According to ML-r²SCAN+U shifted to the HSE06 gap, TaCoLaBaO6 in Cm has a zero-frequency electronic birefringence Δn(0) of 0.0216.
According to ML-r²SCAN+U shifted to the HSE06 gap, SrGe2OsO7 in P212121 has a zero-frequency electronic birefringence Δn(0) of 0.173.